formula	space group	system	theory	remark	ionisation energy [eV]
manganese hexafluorozirconate(11-20)	R-3	-	ML-r2SCAN+U	-	7.54
orthorhombic silver(I) chromate(010)	-	-	ML-r2SCAN	-	6.41
Cd2In2O5	R3m	(11-20) surface	ML-r2SCAN	-	5.79
SnMg2SiN4(010)	Pmn2_1	-	ML-r2SCAN+rVV10	-	4.59
RaGa2Se2O2	R3	(10-17) surface	ML-r2SCAN+rVV10	-	5.21
LaPO(011)	Pnma	-	ML-r2SCAN	-	3.33
Zn2GeTe4(110)	I-42m	-	ML-r2SCAN+rVV10	-	5.35
Fe3B2O6(101)	Pnnm	-	ML-r2SCAN	-	3.70
X1-neodymium oxyorthosilicate(001)	-	-	ML-r2SCAN	4f levels left out	5.90
Ca3Sb2Te2S4(0001)	R-3m	-	ML-r2SCAN+rVV10	-	5.65
PtSr2O4(110)	I4_1/acd	-	ML-r2SCAN	-	3.63
Ga6Ba4O13(211)	I-43m	-	ML-r2SCAN	-	4.36
InLaLi2Se4(102)	I-42m	-	ML-r2SCAN+rVV10	-	5.62
In2BaTe4(130)	Cmcm	-	ML-r2SCAN	-	5.00
CrLiNa3SbO6(001)	P-1	-	ML-r2SCAN+U+rVV10	-	2.56
lithium scandium tetrafluoride(112)	I4_1/a	-	ML-r2SCAN	-	9.33
Gd5As2O10I(100)	C2/m	-	ML-r2SCAN	-	5.82
SnAl8Ba3Te16(100)	C2	-	ML-r2SCAN+rVV10	-	5.29
AlCsSeS(010)	Cc	-	ML-r2SCAN+rVV10	-	4.72
WAs2Se2(11-20)	P3m1	-	ML-r2SCAN+rVV10	-	5.01
AlBe2LiS4(101)	Pc	-	ML-r2SCAN	-	6.47
AlRb2H5(103)	P4/mmm	-	ML-r2SCAN	-	3.90
Cd3SeS2(001)	Cc	-	ML-r2SCAN+rVV10	-	5.99
SrBa3As2O9(0001)	P-3m1	-	ML-r2SCAN	-	2.47